potassium hexafluorovanadate(V) (KVF₆) (R3̄m); ML-r2SCAN + SOC; r2SCAN Eg w/ SOC 3.48 eV
MgNa₂S₆Sn₂ (C2/m); ML-r2SCAN + SOC; r2SCAN Eg w/ SOC 2.15 eV
Br₅Cl₂I₅Lu₄ (C2); ML-r2SCAN + SOC; r2SCAN Eg w/ SOC 3.40 eV
AlLi₅O₈Sn₂ (C2); ML-r2SCAN + SOC; r2SCAN Eg w/ SOC 4.30 eV